Estimated by a model fitted to DFT

Calculations on the +1 state of Lu_int in HfZrO4 [Pc] (ordered ferroelectric) with ML-predicted HSE06 yield an energy barrier for diffusion (excluding formation) of 1.91 eV.

Calculations on Ti in interstitial configuration in the +4 charge state in ZnTe [F-43m] (zinc-blende) with ML-r2SCAN yield a kinetic barrier to long-range diffusion of 1.53 eV.

Calculations on carbon replacing an aluminum atom beside boron on the aluminum site in sapphire (Al2O3) with surrogate HSE06 (remark: shallow levels aren't counted) yield a transition level for +1/-1 relative to the VBM of 4.6 eV.

With ML-r2SCAN, we obtain for W(i) in charge state +6 in GaP (zinc-blende) a kinetic barrier to long-range diffusion of 2.5 eV.

Calculations on O on As moving with a neighbouring V_As in charge state -2 in AlAs [F-43m] (zinc-blende) with estimated r2SCAN yield a kinetic barrier to long-range diffusion of 2.71 eV.

With ML-estimated HSE06, we obtain for a complex of a Ti_Ga substitution and a Ga atom at an interstitial site in beta-Ga2O3 [C2/m] a binding energy with the Fermi level at the conduction band's bottom of 0.29 eV.

With estimated HSE06, we obtain for Si on Sn's site next to Y on Sn's site in rutile SnO2 [P42/mnm] a reaction energy gain for Si_Sn(+1) + Y_Sn(0) → Si_Sn–Y_Sn(+1) of 0.95 eV.

Calculations on a nearest-neighbor pair of substitutional Ni on the Si sublattice and a Mg atom occupying a Si site in 4H-SiC with ML-estimated HSE06 (remark: shallow levels aren't counted) yield a transition level above valence band (-3/-4) of 3.11 eV.

With estimated HSE06, we obtain for the nearest-neighbour pair of a single Cu interstitial and Li occupying one W site in bulk 2H-WS2 a pair binding energy for a Fermi level at the conduction band's bottom of 1.83 eV.

With surrogate HSE06, we obtain for a complex of a single Fe atom replacing Ga and Mn substituting for Ga at nearest-neighbour separation in wurtzite GaN a reaction energy gain for Fe_Ga(0) + Mn_Ga(+2) → Fe_Ga–Mn_Ga(+2) of 0.06 eV.

With estimated r2SCAN, we obtain for Ta in interstitial configuration in the +2 charge state in GaSb [F-43m] (zinc-blende) a migration enthalpy of 1.71 eV.

With ML-HSE06, we obtain for the Ti_Si substitutional defect next to C at a site normally held by N in orthorhombic Si2N2O a binding energy (positive if they attract) (Fermi level at the valence band's top) of -0.07 eV.

Calculations on substitutional gallium on the molybdenum sublattice paired with a beryllium atom at an interstitial site in bulk 2H-MoS2 with surrogate HSE06 yield a binding energy of the neutral pair of 3.52 eV.

Calculations on vacancy-mediated Ag diffusion in TiSi2 [Fddd] (C54, on Si's site, paired with a vacancy of Si) with ML-estimated r2SCAN yield a rate-limiting migration barrier of 1.38 eV.

With estimated HSE06, we obtain for a single Ga atom replacing Ge next to the Co_i defect in germanium a complex binding energy for total charge 0 of 0.42 eV.

With surrogate HSE06, we obtain for a complex of interstitial Na and O at an interstitial site at nearest-neighbour separation in α-quartz SiO2 a pair binding energy (Na_i(+1) + O_i(-2) → Na_i–O_i(-1)) of 2.9 eV.

Calculations on the Br_O-F_i complex in monoclinic HfO2 with ML-HSE06 yield a binding energy (positive if they attract) (Br_O(-1) + F_i(-1) → Br_O–F_i(-2)) of 0.54 eV.

Calculations on the Ti_Zn-Cl_i complex in wurtzite ZnO with ML-predicted HSE06 (remark: shallow levels aren't counted) yield a position of the +3/+2 level above the VBM of 1.71 eV.

Calculations on the W_Al-H_i complex in w-AlN with estimated HSE06 yield a binding energy of the +1 complex of 2.14 eV.

With ML-HSE06, we obtain for a nearest-neighbor pair of a Cr interstitial and an Al atom occupying a Sr site in tetragonal SrTiO3 a binding energy when E_F lies at the host's own trapped hole's level of 0.65 eV.

With ML-predicted HSE06, we obtain for La on the Zn site paired with Ti at a Zn site in zinc-blende ZnS [F-43m] (remark: shallow levels aren't counted) a transition level above valence band (+2/+1) of 1.69 eV.

Calculations on substitutional B on the Mg sublattice diffusing with a Mg vacancy with charge -1 in MgO [Fm-3m] (rock-salt) with estimated r2SCAN yield an energy barrier for diffusion (excluding formation) of 2.24 eV.

Calculations on interstitial Sb diffusion in ZrO2 [P42/nmc] (tetragonal, charge +1) with ML-estimated r2SCAN yield an energy barrier for diffusion (excluding formation) of 1.24 eV.

With ML-estimated HSE06, we obtain for the H_i-Na_i pair in wurtzite BeO [P63mc] a binding energy with the Fermi level at mid-gap of -0.16 eV.

With surrogate HSE06, we obtain for the Ba_Ga-Lu_In pair in crystalline InGaZnO4, with Ga and Zn ordered in rows (remark: shallow levels aren't counted) a position of the +2/+1 level above the VBM of 0.01 eV.

With ML-estimated HSE06, we obtain for Ca on Ge's site next to Zr on Ge's site in alpha-quartz GeO2 [P3121] an association energy for Ca_Ge(-1) + Zr_Ge(0) → Ca_Ge–Zr_Ge(-1) of 0.53 eV.

With ML-HSE06, we obtain for B on La's site next to interstitial F in rhombohedral LaAlO3 [R-3c] an energy released by the reaction B_La(0) + F_i(0) → B_La–F_i(0) of 1.11 eV.

Calculations on a single B atom replacing Si directly beside Br substituting for O in HfSiO4 [I41/amd] with ML-HSE06 (remark: shallow levels aren't counted) yield a ε(+3/+2) referenced to the valence band edge of 0.2 eV.

With ML-estimated r2SCAN meta-GGA, we obtain for vanadium migration by the interstitial mechanism in Si [Fd-3m] (diamond-cubic, charge +3) a migration barrier of 1.29 eV.

Calculations on substitutional Mo on the In site with substitutional Li on the In site as its nearest neighbour in bixbyite In2O3 with ML-HSE06 yield a binding energy when E_F lies at the conduction band's bottom of 1.54 eV.

Calculations on the first-neighbour pair formed by W substituting for Y and a single P atom replacing Y in bixbyite Y2O3 with ML-predicted HSE06 yield an association energy for P_Y(0) + W_Y(0) → P_Y–W_Y(0) of 1.29 eV.

Calculations on the nearest-neighbour configuration of Li at an interstitial site and F substituting for O in bixbyite Sc2O3 with ML-predicted HSE06 (remark: shallow levels aren't counted) yield a transition level above valence band (+2/0) of 4.84 eV.